Machine-learning estimates, not calculations

wurtzite AlN (P63mc), 1NN complex of one Na atom in place of a host Al atom with a single Cd atom replacing Al by surrogate HSE06 => binding energy (positive if they attract) (Cd_Al(0) + Na_Al(0) → Cd_Al–Na_Al(0)) 0.46 eV
monoclinic Ga2O3, Fe in place of one Ga atom paired with Ti in place of one Ga atom by surrogate HSE06 => binding energy (Fermi level at mid-gap) 0.05 eV
wurtzite GaN, 1NN complex of Y occupying one Ga site with substitutional Zn on the Ga site by estimated HSE06 => binding energy (positive if they attract) (Y_Ga(0) + Zn_Ga(-1) → Y_Ga–Zn_Ga(-1)) 0.05 eV
4H-SiC (P63mc), N at a C site beside Br on the Si site by surrogate HSE06 => stabilization energy of the pair in Br_Si(0) + N_C(+1) → Br_Si–N_C(+1) 1.14 eV
α-Al2O3 (R-3c), one P atom in place of a host Al atom directly beside substitutional Fe on the Al site by surrogate HSE06 => reaction energy gain for Fe_Al(-1) + P_Al(0) → Fe_Al–P_Al(-1) 0.67 eV
c-Si, N on Si's site next to Pd on Si's site by ML-HSE06 => binding energy (positive if they attract) (N_Si(0) + Pd_Si(0) → N_Si–Pd_Si(0)) 1.55 eV
m-HfO2, Na occupying one Hf site directly beside substitutional As on the O site by ML-predicted HSE06 => binding energy (Fermi level at mid-gap) 1.26 eV
zinc-blende GaAs, N-on-As substitution with Na occupying one Ga site as its nearest neighbour by surrogate HSE06 => pair binding energy at total charge 0 0.96 eV
alpha-quartz SiO2 (P3221), nearest-neighbour pair of Ga on the Si sublattice and Sr occupying one Si site by estimated HSE06 => binding energy associated with Ga_Si(-1) + Sr_Si(-2) → Ga_Si–Sr_Si(-3) -1.79 eV